Estimates for ideal, clean interfaces

cubic Cu (111)/monoclinic Ti₈Se₃ (001) stack
functional: surrogate r2SCAN+rVV10
work per unit area to separate the interface into two free surfaces: 2.79 J/m^2